Estimated by a model fitted to DFT

Within ML-r2SCAN+rVV10, a Li₃NbO₄(100)/TiNiSn(100) junction is found to have an ideal work of separation (W_sep) of 0.9 J/m2.
Within ML-r2SCAN+rVV10, a NaNO₃(101̄4)/InF₃(101̄4) junction is found to have an ideal work of separation (W_sep) of 1.03 J/m2.
Fm-3m NiSi2(111) on Pm-3m ZrRu(110) was studied in ML-r2SCAN+rVV10, where its ideal work of separation (W_sep) equals 3.78 J/m2.
a Hf₂Ge(112)/rhombohedral LaAlO₃(0001) junction was studied in ML-r2SCAN+rVV10 (remark: this method failed a lab check: work of separation), where its ideal work of separation (W_sep) equals 2.27 J/m2.
Within ML-r2SCAN+rVV10, Pm-3m SrHg(110) on P6/mmm ZrB2(10-11) is found to have an ideal work of separation (W_sep) of 1.81 J/m2.
an IrO₂(101)/MoSi₂(001) junction was studied in ML-r2SCAN+rVV10, where its ideal work of separation (W_sep) equals 3.65 J/m2.
P-4m2 AlInAs2(112) [zincblende (110)] on Ia-3 Mg3P2(110) was studied in ML-r2SCAN+rVV10, where its ideal work of separation (W_sep) equals 1.63 J/m2.
Within ML-r2SCAN+rVV10, a MnAs(101̄0)/Li(100) junction is found to have an ideal work of separation (W_sep) of 1.97 J/m2.